crystal & method & remark & threshold voltage shift [V] \\
\hline
a-SiO2/a-HfO2 interface with Bi–Nd oxide interlayer (cation ratio 75:25) & ML-DFT-r2SCAN & a learned potential made the glass; this method failed a lab check; the HfO2 is largely crystalline & -0.687 \\